* Ag2BeSiSe4 (space group No. 82): ML-DFT (r2SCAN) max. shear d coefficient 15.0 pC/N
* Ni3Gd7O13I (space group F-43c): ML-r2SCAN+U and HSE06 max. shear d coefficient 17.5 pC/N
* Y2Zn2In4PN9 (space group No. 82): ML-DFT (r2SCAN) max. shear d coefficient 13.7 pC/N
* Ca2LaInO5 (space group No. 36): ML-DFT (r2SCAN) max. shear d coefficient 16.3 pC/N
* AuRbSeS (space group Cc): ML-r2SCAN+rVV10 and r2SCAN max. shear d coefficient 13.0 pC/N
* Ag2ZnSiTe2Se2 (space group C2): ML-DFT (r2SCAN) max. shear d coefficient 9.5 pC/N
* BeCdSi2Sb4 (space group No. 82): ML-DFT (r2SCAN) max. shear d coefficient 2.38 pC/N
* HgCdSi2As4 (space group I-4): ML-DFT (r2SCAN) max. shear d coefficient 4.1 pC/N
* Ba2ClF3 (space group No. 198): ML-DFT (r2SCAN) max. shear d coefficient 9.2 pC/N
* Ra2Si5N8 (space group No. 31): ML-DFT (r2SCAN) max. shear d coefficient 1.39 pC/N
* CdSnAsP (space group No. 24): ML-DFT (r2SCAN) max. shear d coefficient 2.08 pC/N
* BaPrSn2S6 (space group No. 26): ML-r2SCAN+rVV10 and r2SCAN max. shear d coefficient 10.0 pC/N